{"compound": "W3Fe2O12(001) surface", "space_group": "P21/c", "method": "ML-r2SCAN+U+rVV10", "valence band maximum below the vacuum level [eV]": 8.5}
{"compound": "B1 MgO(100)/orthorhombic SiSe2(010) stack", "method": "ML-r2SCAN+rVV10 with HSE06 band edges", "barrier height for holes going from MgO to SiSe2 [eV]": 0.1}